These calculated values have been blurred a little, so none is exact

According to approximate HSE06, the carbon-vacancy pair (C(N)–V(N)) in GaN has an E_bind (C(N)^{-1} + V(N)^{+1} ⇌ (C(N)-V(N))^{0}, isolated defects minus complex) of 1.23 eV.
According to approximate HSE06, the fluorine-tungsten pair (F(O)–W(Hf)) in ordered Hf0.5Zr0.5O2 (space group Pc) (ordered alloy) has an E_bind (F(O)^{+1} + W(Hf)^{-2} ⇌ (F(O)-W(Hf))^{-1}, isolated defects minus complex) of 1.1 eV.
According to approximate r²SCAN, migration of the Ge(Si)–V(Si) pair in 3C-SiC (singly negative, unpaired electrons: 3) (remark: If the spin changes on the way, to 1 unpaired electrons, the barrier in r2SCAN could be as low as 3.52 eV; If the spin changes on the way, to 1 unpaired electrons, the barrier in HSE06 could be as low as 3.47 eV) has a migration barrier for 3D diffusion of 3.59 eV.
According to approximate HSE06, interstitial H in rutile TiO2 (space group P42/mnm) (remark: sensitive to the host's soft mode) has an Ec − ε(0/+1) of -0.27 eV.